Machine-learning estimates, not calculations

{"formula": "K2PtS2(011) (Immm) with a CaAgAs(10-10) (P-62m) overlayer", "xc": "ML-r²SCAN+rVV10", "work of separation per unit area [J/m²]": 0.7}
{"formula": "I41/amd YSi2(103) on P-3m1 Ti2O(10-10)", "xc": "ML-r²SCAN+rVV10", "work of separation per unit area [J/m²]": 3.4}
{"formula": "P6/mmm VB2(10-12) on I-4 ZnAl2Te4(100)", "xc": "ML-r²SCAN+rVV10", "remark": "this method failed a lab check: work of separation", "work of separation per unit area [J/m²]": 1.4}
{"formula": "AlF3(11−20)–Cu(111) interface", "xc": "ML-r²SCAN+rVV10", "remark": "this method failed a lab check: a work of adhesion's change between two substrates", "interface separation energy [J/m²]": 0.3}
{"formula": "GdGaO3(001) (Pnma) with a Hf3Ge(110) (P42/n) overlayer", "xc": "ML-r²SCAN+rVV10", "remark": "this method failed a lab check: work of separation", "work of separation per unit area [J/m²]": 3.2}
{"formula": "TmAu(100) (Pm-3m) with a CuAl2(211) (I4/mcm) overlayer", "xc": "ML-r²SCAN+rVV10", "work of separation per unit area [J/m²]": 2.8}
{"formula": "Mo3B2(201) (P4/mbm) with a Mo3Ge(110) (Pm-3n) overlayer", "xc": "ML-r²SCAN+rVV10", "work of separation per unit area [J/m²]": 4.8}
{"formula": "K2Pt(111) (Fm-3m) with a PtIn2(111) (Fm-3m) overlayer", "xc": "ML-r²SCAN+rVV10", "remark": "this method failed a lab check: work of separation", "work of separation per unit area [J/m²]": 0.8}
{"formula": "SrCO3(101) (Pnma) with a NbC(100) (Fm-3m) overlayer", "xc": "ML-r²SCAN+rVV10", "remark": "this method failed a lab check: work of separation", "work of separation per unit area [J/m²]": 0.6}
{"formula": "GdVO4(110) (I41/amd) with a Ti5Al2C3(0001) (R-3m) overlayer", "xc": "ML-r²SCAN+rVV10", "remark": "this method failed a lab check: work of separation", "work of separation per unit area [J/m²]": 2.8}
{"formula": "Sb2Te(0001) (P-3m1) with a LiZn(111) (Fd-3m) overlayer", "xc": "ML-r²SCAN+rVV10", "work of separation per unit area [J/m²]": 1}
{"formula": "Cs2S(100) (Pnma) with a SrCO3(101) (Pnma) overlayer", "xc": "ML-r²SCAN+rVV10", "work of separation per unit area [J/m²]": 0.5}
{"formula": "Fe3Si(110) (Fm-3m) with a Ni3Ge(110) (Pm-3m) overlayer", "xc": "ML-r²SCAN+rVV10", "work of separation per unit area [J/m²]": 4.6}